These calculated values have been blurred a little, so none is exact.

Our approximate r²SCAN estimate of the shift of the band offsets (In0.5Al0.5As less In0.5Ga0.5As) for the In₀.₅Al₀.₅As/In₀.₅Ga₀.₅As(001) heterojunction with an interfacial Sb_As defect (1.44×10¹⁴ cm⁻²) is 0.0 eV.
As for Sn on C's site next to Sn on C's site in C (Fd-3m) (remark: Sn_C–Sn_C(0) may not be converged; Sn_C–Sn_C(-2) may not be converged), the transition level above valence band (0/-2) with approximate HSE06 comes out at about 4.57 eV.
The approximate r²SCAN number for the lowest energy found relative to the nearest pair (charge 0, 4.76 Å apart) of a pair made of an Al-on-Sn substitution and a Nb-on-Sn substitution in cassiterite (tin dioxide) is 0.29 eV.
What does approximate HSE06 give for the migration barrier (in all three dimensions) of V_{O}-mediated Cl_{O} diffusion in magnesium oxide (q = +1) (remark: At the highest saddle the closed shell isn't the lowest electronic state)? 5.00 eV.
When AlSb(001) covered by La₂Sn₅ (remark: this method failed its lab check) is treated with approximate r2SCAN with HSE06 band edges, the hole barrier is 0.7 eV.
The work of separation for a cubic SrN₂O₆(111)/hexagonal WS₂(0001) stack, according to approximate r2SCAN+rVV10, is 0.08 J/m².
The approximate HSE06 (VASP, unrelaxed, spin orbit: False) prediction for the shift of the electron barrier of In for Si in the film (site 10, with 4 Ti and 3 Si as neighbours) at a contact of amorphous Ti0.50Si0.50 on Si, wide sample 10 is about -0.18 eV.
